Machine-learning estimates, not calculations

When interstitial oxygen (O_i) diffusion in gallium(III) nitride (GaN) (doubly negative) is calculated with ML-r2SCAN, the migration barrier is 1.74 eV.
When interstitial gold (Au_i) diffusion in zinc-blende boron nitride [F-43m, no. 216] (singly positive) is calculated with estimated HSE06, the migration barrier is 1.23 eV.
We ran ML-r2SCAN on Sb migration by the interstitial mechanism in Si3N4 [P63/m] (β-phase, charge -1) and found that its migration barrier is 0.35 eV.
We ran surrogate r2SCAN on W migration by the interstitial mechanism in SiC [P63mc] (4H, charge +3) and found that its migration barrier is 2.33 eV.